Surrogate-model predictions

ML-estimated HSE06 gives the tantalum–beryllium complex (Ta_Hf–Be_Hf) in o-HfO2 (Pca21, No. 29) a binding energy (positive if they attract) (Fermi level at the host's own trapped hole's level) of 0.32 eV.

ML-predicted r2SCAN gives the tantalum–vacancy pair moving on the silicon sublattice in 3C-SiC (-1 charge state) a migration barrier of 4.42 eV.